Surrogate-model predictions for known or invented materials.

formula & theory & remark & formation energy E$_f$ [eV atom⁻¹] \\
\hline
amorphous As19Sb21Ga23S37 & ML-r2SCAN+D3 & a learned potential made the glass & -0.3 \\
amorphous S$_{0.4}$As$_{0.33}$Sb$_{0.16}$Si$_{0.11}$ & ML-r2SCAN+D3 & a learned potential made the glass & -0.2 \\
amorphous As oxynitride with 39% N & ML-DFT-r2SCAN & a learned potential made the glass & -1.1 \\
amorphous Sb11Si18Te71 & ML-r2SCAN+D3 & a learned potential made the glass & 0.0 \\
amorphous lanthanum aluminum oxynitride (La$_{0.56}$Al$_{0.44}$O$_{1.306}$N$_{0.129}$) & ML-DFT-r2SCAN & a learned potential made the glass & -3.2 \\
amorphous silicon yttrium magnesium oxynitride (Si$_{0.63}$Y$_{0.19}$Mg$_{0.18}$O$_{1.599}$N$_{0.084}$) & ML-DFT-r2SCAN & a learned potential made the glass & -3.0 \\
amorphous Te$_{0.39}$As$_{0.36}$Se$_{0.18}$Ga$_{0.07}$ & ML-r2SCAN+D3 & a learned potential made the glass & 0.0 \\
amorphous Si$_{0.92}$As$_{0.08}$ & ML-r2SCAN+D3 & a learned potential made the glass & -0.5 \\